Learned estimates of DFT results for real and hypothetical materials (not first-principles results).

ML-r²SCAN+U shifted to the HSE06 gap gives Mn1 O8 P3 in C2 a refractive index at 589 nm of 1.65. ML-r²SCAN+rVV10 shifted to the HSE06 gap gives F4 N6 O2 in P2₁/c a refractive index at 589 nm of 1.71. ML-r²SCAN shifted to the HSE06 gap+SOC predicts that Bi6 O16 S2 Zn1 in C2 has a refractive index at 589 nm of 2.18. ML-r²SCAN shifted to the HSE06 gap predicts that S7 Sb1 Sc3 Sn1 in P6₃ has a refractive index at 589 nm of 3.50. ML-r²SCAN+rVV10 shifted to the HSE06 gap predicts that ordered KGaTe₁.₅S₀.₅ in C2 has a refractive index at 589 nm of 2.63. ML-r²SCAN+U shifted to the HSE06 gap gives elpasolite Rb₂NaFeF₆ a refractive index at 589 nm of 1.49. ML-r²SCAN+rVV10 shifted to the HSE06 gap predicts that P1 S5 Se2 Y1 in P-1 has a refractive index at 589 nm of 2.46. ML-r²SCAN shifted to the HSE06 gap gives O11 Ti4 Tl2 in C2/m a refractive index at 589 nm of 2.42.